Approximate values from a learned model for known or invented materials.

crystal & symmetry & case & method & remark & result \\
\hline
tetragonal YCuAs$_2$ & P4/nmm & - & ML-r2SCAN & - & room-temperature resistivity 20.1 μΩ cm \\
NiAl (110)/Pd$_2$Si (0001) (Fe2P type) & - & - & ML-r2SCAN+rVV10 & this method failed a lab check & separation work 2.87 J m-2 \\
(TiO$_2$)$_{0.516}$(HfO$_2$)$_{0.409}$(Al$_2$O$_3$)$_{0.075}$ glass & - & - & ML-r2SCAN+rVV10 & a learned potential made the glass & Young's modulus E 137 GPa \\
CuMg2GaS4 & I-42m & (001) surface, from the bulk band edges & ML-HSE06 & - & ionisation energy 7.05 eV \\
(Ga$_2$O$_3$)$_{0.708}$(Al$_2$O$_3$)$_{0.142}$(ZnO)$_{0.113}$(In$_2$O$_3$)$_{0.038}$ glass & - & - & ML-r2SCAN+rVV10 & a learned potential made the glass & Young's modulus E 119 GPa \\
R-3m Bi2GeTe4(0001) on F-43m ZnSe(110) & - & - & ML-r2SCAN+rVV10 & this method failed a lab check & ideal work of separation (W$_{sep}$) 0.26 J m-2 \\
triclinic C$_6$H$_6$BrCdNO$_3$ & P$\bar{1}$ & v$_\text{Br}$ defect & ML-r2SCAN+rVV10 with HSE06 band edges & further charges may be stable & transition level ε(0/-) measured from the VBM 3.68 eV \\
amorphous As68La32 oxynitride with 35% N & - & - & ML-r2SCAN & a learned potential made the glass & dielectric constant κ (static) 16.7 \\
cubic Ta$_4$Mn$_3$V$_{20}$(310) surface & Pm$\bar{3}$n & - & ML-r2SCAN & - & γ$_{surf}$ 2.81 J m-2 \\
NaCoGeO4 & P2/m & O on Co's site & ML-r2SCAN with HSE06 band edges & further charges may be stable & transition level ε(0/-) measured from the VBM 2.46 eV \\
orthorhombic CaScCuTe$_2$S & Cmcm & interstitial Cu (Cu$_\text{i}$) diffusion, ion charge: 1, path: the easiest & ML-r2SCAN on a learned potential's paths & - & diffusion energy barrier 0.27 eV \\
cubic Cu & P4$_1$32 & isolated Mg impurity & ML-r2SCAN & - & ΔH$_{sol}$ (elemental solute reference) 0.06 eV \\